Task: estimate the ML-r2SCAN meta-GGA result for C₁₈F₈S₆ in P2₁/c.
Answer: non-SOC r2SCAN band gap 1.57 eV

Task: estimate the ML-r2SCAN meta-GGA result for Cs₃NaRe₆(CN)₆S₈ in Pmna.
Answer: non-SOC r2SCAN band gap 2.37 eV

Task: estimate the ML-r2SCAN meta-GGA result for BaMg₂As₂ in Fddd.
Answer: non-SOC r2SCAN band gap 1.30 eV

Task: estimate the ML-r2SCAN meta-GGA result for CuSiO₃ in Pmma.
Answer: non-SOC r2SCAN band gap 1.97 eV

Task: estimate the ML-r2SCAN meta-GGA result for Na3TiTe3 in P21/c.
Answer: non-SOC r2SCAN band gap 1.06 eV

Q: What does ML-r2SCAN meta-GGA give for Rb₂KBiCl₆ in Fm-3m?
A: The non-SOC r2SCAN band gap is 4.37 eV.

Q: What does ML-r2SCAN meta-GGA give for LiMo₂O₅(AsO₄) in Fmm2?
A: The non-SOC r2SCAN band gap is 2.70 eV.

Q: What does ML-r2SCAN meta-GGA give for Sr3Y2P4 in Cmcm?
A: The non-SOC r2SCAN band gap is 0.55 eV.

Q: What does ML-r2SCAN meta-GGA give for Cu₃VTe₃S in R3m?
A: The non-SOC r2SCAN band gap is 0.60 eV.

Task: estimate the ML-r2SCAN meta-GGA result for Cs₂AsOCl₅ in I4mm.
Answer: non-SOC r2SCAN band gap 1.83 eV

Task: estimate the ML-r2SCAN meta-GGA result for NH₄(HF)₃F in R3c.
Answer: non-SOC r2SCAN band gap 8.22 eV

Q: What does ML-r2SCAN meta-GGA give for C18H22N2O4 in P-1?
A: The non-SOC r2SCAN band gap is 3.30 eV.

Task: estimate the ML-r2SCAN meta-GGA result for GdMgCuNiO₅ in P3.
Answer: non-SOC r2SCAN band gap 0.44 eV

Q: What does ML-r2SCAN meta-GGA give for AgInP₂Se₆ in P-31c?
A: The non-SOC r2SCAN band gap is 0.92 eV.

Q: What does ML-r2SCAN meta-GGA give for NaVWO6 in P-31c?
A: The non-SOC r2SCAN band gap is 2.36 eV.

Q: What does ML-r2SCAN meta-GGA give for KRbSnBr₆ in P312?
A: The non-SOC r2SCAN band gap is 2.52 eV.

Task: estimate the ML-r2SCAN meta-GGA result for SnYCuS3 in P21/m.
Answer: non-SOC r2SCAN band gap 1.42 eV

Task: estimate the ML-r2SCAN meta-GGA result for La₂SiO₄(CO₃) in P-1.
Answer: non-SOC r2SCAN band gap 4.91 eV

Q: What does ML-r2SCAN meta-GGA give for SrSnF4 in P4/nmm?
A: The non-SOC r2SCAN band gap is 3.76 eV.

Task: estimate the ML-r2SCAN meta-GGA result for Sr2YGaS5 in Cmc21.
Answer: non-SOC r2SCAN band gap 2.26 eV

Task: estimate the ML-r2SCAN meta-GGA result for Mn3V2O8 in C2.
Answer: non-SOC r2SCAN band gap 1.57 eV

Q: What does ML-r2SCAN meta-GGA give for Sr₂Ca₇ThBe₂GeN₁₀ in I-42m?
A: The non-SOC r2SCAN band gap is 1.58 eV.

Task: estimate the ML-r2SCAN meta-GGA result for Li₄MgZr₃N₆ in P3.
Answer: non-SOC r2SCAN band gap 2.08 eV

Task: estimate the ML-r2SCAN meta-GGA result for KNa2GaF6 in R3.
Answer: non-SOC r2SCAN band gap 6.98 eV

Q: What does ML-r2SCAN meta-GGA give for Ti₃Cr₂Mo₄O₂₄ in P-1?
A: The non-SOC r2SCAN band gap is 2.14 eV.

Task: estimate the ML-r2SCAN meta-GGA result for Ca₃GeO₅ in P6₃mc.
Answer: non-SOC r2SCAN band gap 2.54 eV

Q: What does ML-r2SCAN meta-GGA give for Cd(BF₄)F in C2/c?
A: The non-SOC r2SCAN band gap is 5.39 eV.

Task: estimate the ML-r2SCAN meta-GGA result for C16H20O in P21.
Answer: non-SOC r2SCAN band gap 3.63 eV

Q: What does ML-r2SCAN meta-GGA give for Sr₂YMnPdF₁₁ in P-1?
A: The non-SOC r2SCAN band gap is 1.57 eV.

Q: What does ML-r2SCAN meta-GGA give for C₁₂H₁₂AgNO₃Pb in P2₁?
A: The non-SOC r2SCAN band gap is 3.34 eV.

Task: estimate the ML-r2SCAN meta-GGA result for Mn₃ZrHf₂N₆ in R-3c.
Answer: non-SOC r2SCAN band gap 0.84 eV

Q: What does ML-r2SCAN meta-GGA give for BeGa2SiN4 in I-42m?
A: The non-SOC r2SCAN band gap is 3.74 eV.